## LiNi₂H₃S₂O₁₀ (#12)
ML-r2SCAN+U results
effective mass (holes): 4.9 m_e

## CaPtCl6 (P-3)
ML-r2SCAN results
effective mass (holes): 4.6 m_e

## C10H11F3O2S (P21)
ML-r2SCAN+rVV10 results
effective mass (holes): 10.9 m_e

## LaScAlBTe₂O₁₂ (#4)
ML-r2SCAN results
effective mass (holes): 8.1 m_e

## Cu2GaCrO4 (P-3m1)
ML-r2SCAN+U results
effective mass (holes): 3.6 m_e

## Sr2Mg4AsP3O16 (R-3)
ML-r2SCAN results
effective mass (holes): 7.0 m_e

## SrCaTh2Al4O12 (P21/c)
ML-r2SCAN results
effective mass (holes): 5.4 m_e

## CsBiTiO₄ (#14)
ML-r2SCAN+rVV10, without spin-orbit coupling, averaged at 300 K, over all directions results
avg. mh*: 5.5 m_e

## Pb₄Fe₄O₁₁ (#58)
ML-r2SCAN+U results
effective mass (holes): 2.31 m_e

## Cs₃Li₂UBr₉ (#164)
ML-r2SCAN+U results
effective mass (holes): 7.7 m_e

## NaNbOBr₄ (#2)
ML-r2SCAN+rVV10 results
effective mass (holes): 2.41 m_e

## Ca₆VBi₃As₂O₁₈ (#2)
ML-r2SCAN results
effective mass (holes): 2.98 m_e

## SnRe₂O₈ (#186)
ML-r2SCAN results
effective mass (holes): 4.8 m_e

## BaSnF₆ (#166)
ML-r2SCAN results
effective mass (holes): 3.6 m_e

## MnTi₃O₈ (#186)
ML-r2SCAN+U results
effective mass (holes): 5.4 m_e

## ScAg3Sb2MoO11 (P63/m)
ML-r2SCAN results
effective mass (holes): 4.0 m_e